These calculated values have been blurred a little, so none is exact

Calculations on As on C's site next to P on C's site in cubic diamond (C) with approximate HSE06 (remark: As_C–P_C(-1) has rearranged away from the named sites; the host may rearrange around As_C–P_C(-1); As_C–P_C(-2) has rearranged away from the named sites; the host may rearrange around As_C–P_C(-2)) yield a transition level above valence band (-1/-2) of 5.14 eV.

Calculations on Li on Mg's site in rock-salt MgO with approximate HSE06 yield a +1/0 level relative to the VBM of -0.1 eV.

Calculations on an empty Si lattice site and one N atom in place of a host C atom side by side in 4H-SiC with approximate HSE06 (remark: N_C–v_Si can rearrange into a lower defect; v_Si can rearrange into a lower defect) yield a binding energy for E_F pinned at mid-gap of 2.16 eV.

With approximate HSE06, we obtain for a complex of Be in place of one Ga atom and Zn in place of one Ga atom in beta-Ga2O3 (space group C2/m) a binding energy of the 0 complex of 0.38 eV.